formula  space group  system  method  remark  result
In4GeSb2Te  I-42m  Sb–Te exchange defect, charge: 0  ML-r2SCAN+rVV10  -  close anti-site pair energy 0.0 eV
CsKBa2Sb2  Ibca  -  ML-r2SCAN  -  G-modulus 7 GPa
ordered MnAs0.5P0.5  Pmma  -  ML-r2SCAN  -  estimated band-gap energy 0.0 eV
bilayer RuOI2  -  -  ML-r2SCAN+rVV10  this method failed a lab check  W_sep 0.29 J m⁻²